crystal, space group, theory, result
La4Nb6Ga3CuAg9, Pnma, ML-r²SCAN, plasma frequency 2.14 eV
CoAu2Zn5, #139, ML-r²SCAN, plasma frequency 5.02 eV
SnTa4Pd5, #123, ML-r²SCAN, plasma frequency 5.49 eV
Pr2YSnPt4, #160, ML-r²SCAN, plasma frequency 3.79 eV
La4SbAs2, #63, ML-r²SCAN+rVV10, plasma frequency 1.86 eV
Ba6MgNb4ZnPd51, #31, ML-r²SCAN, plasma frequency 2.26 eV
Sc3AsTe3, Pm-3m, ML-r²SCAN+rVV10, plasma frequency 1.52 eV
Ca2Pd2Zn15, I4mm, ML-r²SCAN, plasma frequency 4.87 eV
Tm2Cu2In, P4/mbm, ML-r²SCAN, plasma frequency 4.16 eV
InFe2B2, I4/mmm, ML-r²SCAN, plasma frequency 3.25 eV
Ce3Ga2Ge4, #12, ML-r²SCAN, plasma frequency 2.32 eV
YPt2In2, P-3m1, ML-r²SCAN, plasma frequency 4.96 eV
Au8Al2Si, #12, ML-r²SCAN, plasma frequency 5.59 eV
Eu2Nb9IN8, Pm, ML-r²SCAN+rVV10, plasma frequency 2.05 eV
Y4BiTe3, #166, ML-r²SCAN+rVV10, plasma frequency 4.23 eV
Mn2AgAu, #25, ML-r²SCAN, plasma frequency 4.42 eV
Ca3AuV3Ge2, #189, ML-r²SCAN, plasma frequency 1.57 eV
RaN2, #15, "ML-r²SCAN, from the Fermi surface", mean plasma frequency 2.28 eV
Sn8Pd4Pt3Rh9, #160, ML-r²SCAN, plasma frequency 3.20 eV
HfNiAl, #62, ML-r²SCAN, plasma frequency 3.44 eV
La8GaBi5, I-4, ML-r²SCAN+rVV10, plasma frequency 1.36 eV
BaRhP, #198, ML-r²SCAN, plasma frequency 2.19 eV
ZrSc4Tc2SnB5, P-62m, "ML-r²SCAN, from the Fermi surface", mean plasma frequency 3.14 eV
NiMg3Pt2, #65, ML-r²SCAN, plasma frequency 6.12 eV